Estimates from a network trained on simulations for possibly hypothetical materials:

Calculations on a dilute Ga solute in V [Im-3m] with ML-r2SCAN yield a solution energy relative to the elemental solute of -1.0 eV.